Machine-learning estimates, not calculations

ZrN (Fm-3m), Ge migration by the vacancy mechanism, rock-salt, on Zr's site, paired with a vacancy of Zr by estimated r2SCAN → kinetic barrier to long-range diffusion 3.5 eV
Mo, Mo-site F with an adjacent Mo vacancy, bcc by ML-predicted r2SCAN → rate-limiting migration barrier 1.19 eV
SnO (P4/nmm), Hf in interstitial configuration, q = +1, tetragonal by estimated r2SCAN → migration energy 1.24 eV
In2O3 (Ia-3), C_int with charge +4, bixbyite by ML-predicted HSE06 → migration enthalpy 1.81 eV
GaSb (F-43m), B(Ga) diffusing via V(Ga) in the -1 charge state, zinc-blende by surrogate r2SCAN → migration enthalpy 2.12 eV
bixbyite Sc2O3, Pt on interstitial sites in charge state +2 by ML-predicted r2SCAN → long-range migration barrier 1.79 eV
YF3 (Pnma), Sb interstitial with charge +3, orthorhombic by surrogate r2SCAN → migration barrier 1.66 eV
ZnS (F-43m), Zr migration by the vacancy mechanism, zinc-blende, on Zn's site, paired with a vacancy of Zn, charge -2 by ML-estimated HSE06 → diffusion barrier 1.7 eV
Si2N2O (Cmc21), interstitial Fe atom [+3], orthorhombic by ML-estimated r2SCAN → rate-limiting migration barrier 0.72 eV
Al (Fm-3m), Ti_Al–V_Al pair, fcc by ML-r2SCAN → migration energy 1.46 eV
ZnSe (F-43m), W interstitial [+2], zinc-blende by surrogate r2SCAN → hopping barrier for long-range diffusion 1.09 eV
InGaZnO4 (P2/m), vanadium migration by the interstitial mechanism, ordered crystalline, charge +5 by ML-DFT-r2SCAN → migration barrier 1.67 eV